Surrogate-model predictions

| crystal | case | theory | pair binding energy at total charge +2 [eV] |
|---|---|---|---|
| hexagonal GaN | As_N-Se_N pair | estimated HSE06 | -0.12 |